Estimates for ideal, clean interfaces

| Crystal | Method | Remark | Interfacial work of separation [J/m^2] |
|---|---|---|---|
| palladium(110) on top of lanthanum copper oxyselenide (102) | ML-estimated r²SCAN+rVV10 | this method failed a lab check: work of separation | 1.93 |
| nickel monoboride (010) on top of Co2MnSn(110) | ML-estimated r²SCAN+rVV10 | - | 3.24 |
| Co2AlSi2(0001) on top of ScAl3C3(0001) | ML-estimated r²SCAN+rVV10 | this method failed a lab check: work of separation | 1.86 |
| lithium oxide (110) covered by palladium(001) | ML-estimated r²SCAN+rVV10 | this method failed a lab check: a work of adhesion's change between two substrates | 1.43 |
| Pb(111) on Zr-ended CaZrO3(010) (orthorhombic perovskite structure) | ML-estimated r²SCAN+rVV10 | this method failed a lab check: a work of adhesion's change between two substrates | 0.58 |
| aluminum nitride (11-20) on top of magnesium bismuthate (101) | ML-estimated r²SCAN+rVV10 | - | 3.14 |
| P6/mmm ZrB2(10-11) on Fm-3m NiO(100) | ML-estimated r²SCAN+rVV10 | this method failed a lab check: work of separation | 1.9 |
| Ti5Te4(110) on top of magnesium fluoride (100) | ML-estimated r²SCAN+rVV10 | this method failed a lab check: work of separation | 0.27 |